| crystal | symmetry | method | energy difference from the first conduction band to the next with the same spin [eV] |
|---|---|---|---|
| CeMn(SO4)2 | #164 | ML-r²SCAN+U | 0.06 |
| Cs4EuP2O8 | #72 | ML-r²SCAN+rVV10 | 0.55 |
| CaScUS6 | #163 | ML-r²SCAN+rVV10 | 0.00 |
| Ba2BiCoO6 | #139 | ML-r²SCAN+U | 0.82 |